Machine-learning estimates, not calculations

ML-estimated r2SCAN+rVV10 gives rhombohedral Sr3P2O8(0001)/tetragonal Ba4Sb2O(101) an interface separation energy of 0.86 J m⁻².
ML-estimated r2SCAN+rVV10 predicts that cubic Al(100)/tetragonal BaMoO4(101) (remark: this method failed a lab check: work of separation) has an interface separation energy of 0.57 J m⁻².